# Approximate values from a learned model for real and hypothetical materials (not first-principles results)

* amorphous silicon-arsenic-tellurium (21 at.% Si, 10 at.% As and 69 at.% Te): ML-r²SCAN+rVV10 (remark: a learned potential made the glass) elastic modulus (E) 16.9 GPa